P3̄m1 HfS₂(0001)/Fm3̄m SrO(100) by ML-r²SCAN+rVV10 => interfacial dipole shift 1.3 eV
La2SnN (P63/mmc) by ML-r2SCAN => spectral reflectance R(λ) at 650 nm 49 %
Ti₅WRh₆ (Cmmm) by ML-r2SCAN => ΔHf (incl. SOC) -0.7 eV/atom
Ti₂Ni₉Y (P4/mmm) by ML-r2SCAN => sound velocity vT (shear mode) 3.3 km/s
PdC10S2H10Cl2 (P-1) by ML-r²SCAN+rVV10 => density-of-states mass md* for holes 9 mₑ
K₂Te₅ (C2/m), at 300 kelvin by ML-r2SCAN => lattice thermal conductivity 0.8 W/(m·K)
Zr₃Ni₃Sb₄ (I4̄3d) by ML-r²SCAN shifted to the HSE06 gap => estimated absorption onset relative to the band gap 0.24 eV
ScTaZr₂O₈ (I4̄m2), at 300 kelvin by ML-r2SCAN => 50% quantile of the κL-weighted phonon frequency distribution 113 1/cm
Pr₂₇Zr₆Ta₁₅O₁₆ (I4cm) by ML-r2SCAN => bandwidth of hyperbolic dispersion 0.00 eV
Ni₃Cu₂Ga (P4/mmm) by ML-r2SCAN => C33 208 GPa
C6H10N2K2O10S2Zn (P21/c) by ML-r²SCAN+rVV10 shifted to the HSE06 gap => 589 nm birefringence 0.07
Ta₅Ni₄Ir₈Pt₈ (I4/mmm) by ML-r2SCAN => average imaginary part of the interband relative permittivity (800–2500 nm) 51